Rough figures, taken from calculations and perturbed at random

approximate DFT-r2SCAN predicts that diffusion of interstitial K in BAs (boron arsenide) (F-43m) (zinc-blende, q = +1) has a migration barrier (in all three dimensions) of 0.95 eV.

approximate DFT-r2SCAN predicts that diffusion of interstitial H in SiC (silicon carbide) (F-43m) (3C, q = +1) has a migration barrier (in all three dimensions) of 0.27 eV.

approximate DFT-r2SCAN predicts that Ta migration by the interstitial mechanism in ZrSiO4 (I41/amd) (zircon-type, charge +5) has a migration barrier (along [0 0 1]) of 1.84 eV.

approximate DFT-r2SCAN gives diffusion of the Mg(Ni)-V(Ni) complex in NiSi (nickel monosilicide) (Pnma) (orthorhombic) (remark: 2 of the search's elastic bands or relaxations gave no result, which could hide a lower path) a migration barrier (along [0 1 0]) of 2.29 eV.